Neural-network predictions for materials that may not exist.

formula	method	remark	effective work function (EWF) [eV]
largely disordered Re3Y/amorphous HfO2, with 7 O/nm² at the interface	ML-r²SCAN	a learned potential made the glass; this method failed a lab check	3.84
TiZr on amorphous HfSiO4 with 2 O/nm² between them	ML-r²SCAN	a learned potential made the glass; this method failed a lab check	3.93
Ru3Ta on amorphous Al2O3	ML-r²SCAN	a learned potential made the glass; this method failed a lab check	4.31
crystalline Sc3Hf/amorphous HfO2	ML-r²SCAN	a learned potential made the glass; this method failed a lab check	3.44
largely disordered HfPb/amorphous HfO2	ML-r²SCAN	a learned potential made the glass; this method failed a lab check	3.54
CdPb/amorphous ZrO2	ML-r²SCAN	a learned potential made the glass; this method failed a lab check	4.00
CoPt/amorphous HfO2, with 7 O/nm² at the interface	ML-r²SCAN	a learned potential made the glass; this method failed a lab check	5.88
LuZr/amorphous HfO2	ML-r²SCAN	a learned potential made the glass; this method failed a lab check	3.34
Ru3Bi/amorphous Al2O3, with 2 O/nm² at the interface	ML-r²SCAN	a learned potential made the glass; this method failed a lab check	4.69
W3Co/amorphous HfSiO4	ML-r²SCAN	a learned potential made the glass; this method failed a lab check	4.30
Ni3Be/amorphous Al2O3, with 4.5 O/nm² at the interface	ML-r²SCAN	a learned potential made the glass; this method failed a lab check	5.25
Nb3Tl on amorphous SiO2	ML-r²SCAN	a learned potential made the glass; this method failed a lab check	4.06
crystalline Ti3HfC4/amorphous Al2O3	ML-r²SCAN	a learned potential made the glass; this method failed a lab check	4.71
crystalline ScTiN2 on amorphous Al2O3 with 4.5 O/nm² between them	ML-r²SCAN	a learned potential made the glass; this method failed a lab check	4.91
Zr3Nb on amorphous ZrO2	ML-r²SCAN	a learned potential made the glass; this method failed a lab check	3.73